Estimates for ideal, clean interfaces

formula & theory & remark & work of separation [J/m²] \\
\hline
P4/mmm CoPt(001) on P4/nmm CuMnAs(100) & ML-r2SCAN+rVV10 & - & 3.7 \\
R-3m Sb(0001) on P-6m2 NbN(10-11) & ML-r2SCAN+rVV10 & - & 2.3 \\
oP₁₀-CrB₄(101) covered by cubic Cu₃Au(100) & ML-r2SCAN+rVV10 & - & 3.5 \\
Pb(111)/fluorite-type PbF₂(110) interface & ML-r2SCAN+rVV10 & this method failed a lab check: a work of adhesion's change between two substrates & 0.3 \\
Fm-3m HfC(100) on Cmcm SrSn(001) & ML-r2SCAN+rVV10 & - & 1.1 \\
cubic VFeSb(110) covered by hexagonal MoSe₂(0001) & ML-r2SCAN+rVV10 & - & 0.8 \\
Pt₃Sn(111)/Ru-terminated caesium chloride-type RuSi(111) interface & ML-r2SCAN+rVV10 & this method has passed no lab check, and failed one on pairs that react & 3.1 \\
rhombohedral LaAlO₃(112̄0) covered by rutile-type RuO₂(100) & ML-r2SCAN+rVV10 & this method failed a lab check: work of separation & 2.6 \\
cubic Ca(111) covered by tetragonal Sn(101) & ML-r2SCAN+rVV10 & - & 1.8 \\
hexagonal Ru(101̄1) covered by hexagonal YGa₂(0001) & ML-r2SCAN+rVV10 & - & 3.7 \\
Fm-3m ZrC(100) on Pnma Sb2Se3(100) & ML-r2SCAN+rVV10 & this method failed a lab check: work of separation & 0.6 \\
NaCl-type LiI(110) covered by trigonal SiO₂(011̄1) & ML-r2SCAN+rVV10 & - & 0.6 \\
Pm-3m LaPd3(110) on P6/mmm NbB2(0001) & ML-r2SCAN+rVV10 & - & 4.1 \\
orthorhombic CaTiO₃(010) covered by orthorhombic SrCaSn(001) & ML-r2SCAN+rVV10 & - & 1.4 \\
R-3m Sb(01-15) on C2/c Cu6Sn5(001) & ML-r2SCAN+rVV10 & - & 1 \\
tetragonal Ga₂Te₅(101) covered by rhombohedral AgScO₂(011̄2) & ML-r2SCAN+rVV10 & - & 0.4 \\
rhombohedral ZnTiO₃(101̄4) covered by body-centered tetragonal Pa(101) & ML-r2SCAN+rVV10 & this method failed a lab check: work of separation & 3.3 \\
Cd(0001)/rock salt-type TaC(001) interface & ML-r2SCAN+rVV10 & this method has passed no lab check, and failed one on pairs that react & 1.1 \\
half-Heusler TaRuSb(110) covered by tetragonal CuAlS₂(110) & ML-r2SCAN+rVV10 & - & 1.5 \\
Pb(111)/rock salt-type LiCl(001) interface & ML-r2SCAN+rVV10 & this method failed a lab check: a work of adhesion's change between two substrates & 0.3 \\
Y(0001)/CrB-type VB(111) interface & ML-r2SCAN+rVV10 & this method has passed no lab check, and failed one on pairs that react & 3.5 \\
I4/mmm In(101) on R-3m CsICl2(12-32) & ML-r2SCAN+rVV10 & this method failed a lab check: work of separation & 0.3 \\
cubic Li₂Te(111) covered by body-centered cubic Na(111) & ML-r2SCAN+rVV10 & this method failed a lab check: work of separation & 0.3 \\
I41/a BaAu2O4(112) on P21/m ZrSe3(001) & ML-r2SCAN+rVV10 & - & 1.2 \\